Machine-learning estimates, not calculations

- monoclinic HfO₂, complex of a Ti-for-Hf substitution and a Mn-for-Hf substitution: surrogate DFT-HSE06 association energy for Mn_Hf²⁺ + Ti_Hf⁰ -> (Mn_Hf–Ti_Hf)²⁺ (positive if bound) 0.16 eV
- 4H-SiC (P6₃mc), complex of F at an interstitial site and a Sn-for-Si substitution: ML-DFT-HSE06 association energy for Sn_Si⁰ + Fᵢ⁻ -> (Sn_Si–Fᵢ)⁻ (positive if bound) 0.19 eV
- HfZrO4 (Pc), As on O's site next to Sc on Hf's site, an ordered alloy: surrogate DFT-HSE06 association energy for As_O⁺ + Sc_Hf⁻ -> (As_O–Sc_Hf)⁰ (positive if bound) 0.54 eV
- θ-Al₂O₃, diffusion of interstitial Fe, q = +2: ML-DFT-r2SCAN migration barrier 0.69 eV